# Surrogate-model predictions for real and hypothetical materials (not simulated directly)

formula	symmetry	case	theory	remark	result
V24Co30Ga11	I4/m	-	ML-r²SCAN	-	shear modulus 109 GPa
I-42m Zr3GeO8(001) on P3121 IrGe4(10-11)	-	-	ML-r2SCAN+rVV10	this method failed a lab check	W_sep 1.03 J/m^2
Mg2GaSbN4	Pc	-	ML-r2SCAN+rVV10	-	estimated bandgap energy 2.14 eV
ZrTiH	P42/mnm	(211) surface	ML-r²SCAN	-	ΔE_H* (r2SCAN) -1.18 eV
Hf2Rh3Ir3	Pmmm	(112) surface	ML-r²SCAN	-	surface formation energy 2.56 J/m^2
Tb0.8Si0.2O1.6/GaN stack	-	-	ML-r2SCAN with hybrid band edges	a learned potential made the glass; this method failed a lab check; 4f levels left out	band offset CBM(Tb0.8Si0.2O1.6) − CBM(GaN) 1.95 eV
IrPtZn4Ge2	P-6m2	(0001) face	ML-r²SCAN	-	work function Φ 4.13 eV
La8Mg2In	Immm	-	ML-r²SCAN	-	incompressibility 30.6 GPa
CALYO (CaYAlO4)	I4mm	-	ML-HSE06	-	estimated bandgap energy 5.04 eV
α-Ga2O3 (11-20) contacted by ScSi	-	-	ML-r²SCAN	-	interfacial energy γ -5.18 J/m^2
Si0.66Te0.1Se0.24 glass	-	-	ML-r2SCAN with HSE06's shift	a learned potential made the glass; this method failed a lab check	estimated Eg (Tauc) 1.37 eV
C6H5NO4S	P2_1/c	(010) face, from the bulk band edges	ML-r2SCAN+rVV10	-	VBM depth below vacuum 6.47 eV
Al3Sn14P2Ir4	Pmm2	-	ML-r²SCAN	-	intraband plasma frequency 2.80 eV
BiGaO3/AgNbO3 on SrTiO3(001)	-	-	an ML model of a dielectric-dependent hybrid + SOC	this method failed a lab check	band offset VBM(BiGaO3) − VBM(AgNbO3) -0.01 eV
BaCa4O5	C2/m	-	ML-PBE0	without LO-TO splitting	maximum zone-center phonon frequency (no LO-TO splitting) 496 cm⁻¹
K2Be2P4PbS14	P1	-	ML-r2SCAN+rVV10	-	effective mass of holes 2.94 m_e